| crystal | symmetry | functional | result |
|---|---|---|---|
| Al0.3125Ga0.6875As0.875Sb0.125/MgS on GaAs(110) | - | ML-HSE06+SOC | predicted band gap E_g of MgS 4.58 eV |
| Ni2MnF6 | P-31m | ML-r²SCAN+U and HSE06 | ionic dielectric constant 3.66 |
| SrZnRu2Rh2O12 | P312 | ML-r2SCAN meta-GGA | θ_D 386 K |
| YAl2V16ZnIn2Rh2 | P-3m1 | ML-r2SCAN meta-GGA | minimum Drude plasma frequency over polarization directions 1.60 eV |
| Sc3Zn6Pt2RhPb3 | C2/m | ML-r2SCAN meta-GGA | unscreened plasma energy of the conduction electrons 3.61 eV |
| Y7Ga3Cu2Ni14As8 | C2/m | ML-r2SCAN meta-GGA | optical dielectric constant (imaginary part, 633 nm) 16.4 |
| Nb(110) bonded to N-ended ε-TaN-type TaN(11−21) | - | ML-r²SCAN+rVV10 | equilibrium interfacial distance d_0 1.18 Å |
| Ba2RhTaO6 | P-1 | ML-DD-r²SCANH with spin-orbit coupling | offset of the lowest direct gap above the band gap computed with DD-r²SCANH 0.005 eV |
| NaLiIn3ReO6 | C2/m | ML-r2SCAN meta-GGA | minimum plasma energy ħω_p 0.44 eV |
| La3Al4Co7 | C2/m | ML-r2SCAN meta-GGA | R(550 nm) 54.9 % |
| Mg5Pd2Ga5 | C2/m | ML-r2SCAN meta-GGA | imaginary part of the interband dielectric function at 0.75 eV 63 |
| SrAm2ZrO6 | R3 | ML-r2SCAN meta-GGA | vibrational free energy at 600 K -91 meV/atom |